Machine-learning estimates, not calculations

Calculations on Mg replacing a Mo atom next to Sc at a Mo site in 2H-MoS2 (space group P63/mmc) with estimated HSE06 yield a binding energy at E_F = mid-gap of 0.12 eV.

With ML-HSE06, we obtain for Hf in place of one Ga atom beside F substituting for N in α-GaN a reaction energy gain for F_N(0) + Hf_Ga(+1) → F_N–Hf_Ga(+1) of 0.52 eV.

With surrogate HSE06, we obtain for the Ge_Al-Hf_Al complex in θ-Al2O3 (remark: shallow levels aren't counted) a ε(0/-1) referenced to the valence band edge of 5.89 eV.

Calculations on the Ca_Mg-Fe_Mg complex in rock-salt MgO with ML-estimated HSE06 (remark: shallow levels aren't counted) yield a transition level above valence band (+1/0) of 3.39 eV.

With ML-HSE06, we obtain for Ti on interstitial sites in charge state +4 in Si2N2O (orthorhombic) a hopping barrier for long-range diffusion of 1.27 eV.

With ML-predicted HSE06, we obtain for a complex of lutetium substituting for silicon and substitutional zirconium on the silicon sublattice in α-quartz SiO2 a binding energy (Fermi level at the conduction band's bottom) of -0.43 eV.

Calculations on a vacancy of O next to interstitial Co in HfZrO4 (space group Pc) (an ordered alloy) with ML-estimated HSE06 (remark: shallow levels aren't counted) yield a ε(+4/+3) − E_V of 2.13 eV.

With surrogate r2SCAN, we obtain for vacancy-assisted Ag on N sites (with V_N) in rock-salt TiN a migration barrier of 3.61 eV.

Calculations on the Ca_W-V_W complex in 2H-WSe2 with estimated HSE06 yield a binding energy with the Fermi level at the valence band's top of 2.46 eV.

Calculations on the nearest-neighbour pair of substitutional C on the Si site and Ca at a site normally held by Si in beta-Si3N4 (space group P63/m) with surrogate HSE06 (remark: shallow levels aren't counted) yield a -2/-4 charge-state transition energy above the VBM of 5.1 eV.

With ML-estimated HSE06, we obtain for the Sn_Zn-Be_i complex in wurtzite ZnO (space group P63mc) (remark: shallow levels aren't counted) a transition level above valence band (+4/+2) of 1.51 eV.

Calculations on the Sr_Ga-H_i complex in In0.5Ga0.5As, with In and Ga in alternate (001) planes (the real alloy is mostly random) with estimated HSE06 yield a binding energy with pair and constituents neutral of 1.28 eV.

Calculations on Br migration by the interstitial mechanism in ZnSe (space group F-43m) (zinc-blende, charge +3) with estimated HSE06 yield a migration barrier of 1.33 eV.

Calculations on Sr on Si's site next to interstitial vanadium (V, which isn't a vacancy) in diamond cubic Si (space group Fd-3m) with ML-estimated HSE06 hybrid DFT yield a binding energy (positive if they attract) (Fermi level at the conduction band's bottom) of 1.37 eV.

With ML-estimated DFT-HSE06, we obtain for a vanadium interstitial defect neighboring a rhenium substitutional on gallium in GaSb an Eb for (Re_Ga–vanadiumᵢ)[0] from Re_Ga[0] + vanadiumᵢ[0] (energy cost of separating the pair) of 0.73 eV.

With ML-HSE06, we obtain for N on the O sublattice in the first coordination shell of a single As atom replacing O in ceria (CeO2) (space group Fm-3m) an energy gain upon As_O(+5) + N_O(+3) → As_O–N_O(+8) of -0.16 eV.